Estimates for ideal, clean interfaces

| Formula | Functional | Remark | Work of separation [J/m²] |
|---|---|---|---|
| P-3m1 CaZn2P2(0001) on F-43m CuBr(111)A | estimated r²SCAN+rVV10 | - | 0.9 |
| film of LiPb(01-12) [R-3m] on Ba3SiO5(001) [I4/mcm] | estimated r²SCAN+rVV10 | this method failed a lab check: work of separation | 0.6 |
| film of TaMoN(001) [P4/nmm] on ZrSi2(021) [Cmcm] | estimated r²SCAN+rVV10 | - | 1.6 |
| film of TiAl(001) [P4/mmm] on Ga3PO7(11-20) [R3m] | estimated r²SCAN+rVV10 | this method failed a lab check: work of separation | 3.9 |
| P21212 As2SO6(001) on P63/mmc BaNiO3(10-10) | estimated r²SCAN+rVV10 | - | 0.5 |
| P63/mmc Sm(0001) on Pbcn W2C(101) | estimated r²SCAN+rVV10 | - | 4 |
| film of Ga2Te5(121) [I4/m] on BaCu4S3(021) [Cmcm] | estimated r²SCAN+rVV10 | - | 0.7 |
| film of LaRh2(100) [Fd-3m] on SrPd2(110) [Fd-3m] | estimated r²SCAN+rVV10 | - | 2.5 |
| Pnma Sb2Se3(100) on Fm-3m RbBr(110) | estimated r²SCAN+rVV10 | - | 0.2 |
| I4/mmm Pt2Si(101) on Pm-3m ThRh3(100) | estimated r²SCAN+rVV10 | - | 3.8 |
| film of GeTe(100) [Fm-3m] on Ag2BaGeS4(001) [I-42m] | estimated r²SCAN+rVV10 | - | 0.4 |
| film of KSmS2(0001) [R-3m] on SrZn2P2(0001) [P-3m1] | estimated r²SCAN+rVV10 | - | 0.3 |
| film of SrSn2As2(0001) [R-3m] on IrF3(0001) [R-3c] | estimated r²SCAN+rVV10 | this method failed a lab check: work of separation | 1.8 |
| film of Pa(110) [I4/mmm] on Co2Si(001) [Pnma] | estimated r²SCAN+rVV10 | - | 4.6 |
| film of Na(111) [Im-3m] on Sc2C(0001) [P-3m1] | estimated r²SCAN+rVV10 | - | 1.1 |
| film of ScAs(100) [Fm-3m] on AlO2H(100) [Pnma] | estimated r²SCAN+rVV10 | this method failed a lab check: work of separation | 0.4 |
| I4/mmm NbGa3(001) on Fm-3m Rh(111) | estimated r²SCAN+rVV10 | - | 4.4 |
| film of Al(111) [Fm-3m] on Pb2ZrTiO6(110) [I4mm] [perovskite (100)] | estimated r²SCAN+rVV10 | this method failed a lab check: work of separation | 1.2 |
| film of RhTe(10-10) [P63/mmc] on PtCoO2(11-20) [R-3m] | estimated r²SCAN+rVV10 | - | 1.2 |
| Ce(001)/Al-terminated 211 MAX-structured Nb2AlC(0001) | estimated r²SCAN+rVV10 | this method has passed no lab check, and failed one on pairs that react | 2.7 |
| film of YB2(11-20) [P6/mmm] on AgGaTe2(101) [I-42d] | estimated r²SCAN+rVV10 | this method failed a lab check: work of separation | 1.6 |
| film of Ta2Se(001) [P4/nmm] on ScB2(11-20) [P6/mmm] | estimated r²SCAN+rVV10 | - | 0.9 |
| film of Co(111) [Fm-3m] on TiGe2(001) [Fddd] | estimated r²SCAN+rVV10 | - | 3.8 |
| film of Mo5Si3(100) [I4/mcm] on V3Sb(100) [Pm-3n] | estimated r²SCAN+rVV10 | - | 4.4 |
| film of Pb(110) [Fm-3m] on In2O3(100) [Ia-3] | estimated r²SCAN+rVV10 | this method failed a lab check: work of separation | 1.8 |
| Pm-3n Mo3Ga(110) on F-43m BN(110) | estimated r²SCAN+rVV10 | this method failed a lab check: work of separation | 2.5 |
| film of HfSi2(001) [Cmcm] on SiS2(100) [Ibam] | estimated r²SCAN+rVV10 | this method failed a lab check: work of separation | 0.3 |
| P63/mmc Tc(0001) on Fm-3m K2Pt(111) | estimated r²SCAN+rVV10 | this method failed a lab check: work of separation | 0.7 |
| film of V3Sb(111) [Pm-3n] on Co2MnSi(111) [Fm-3m] | estimated r²SCAN+rVV10 | - | 5.3 |
| film of PdGa(100) [P213] on Zr3Al3C5(0001) [P63/mmc] | estimated r²SCAN+rVV10 | - | 2.5 |
| Pm-3m ZrIr3(100) on I4/mcm W2B(001) | estimated r²SCAN+rVV10 | - | 7.3 |
| film of TmIn3(110) [Pm-3m] on PtSi(101) [Pnma] | estimated r²SCAN+rVV10 | - | 2.4 |